1. ordered Y3ScC2Se0.25S0.75 (Cmcm): ML-DFT-r2SCAN cohesive energy per atom 6.01 eV per atom
2. La4MgAl7Zn2Pd6 (P-4m2): ML-DFT-r2SCAN cohesive energy per atom 4.23 eV per atom
3. V2W4SO20 (P4/nmm): ML-DFT-r2SCAN cohesive energy per atom 5.89 eV per atom
4. Y2CTe (P6_3/mmc): ML-DFT-r2SCAN cohesive energy per atom 5.66 eV per atom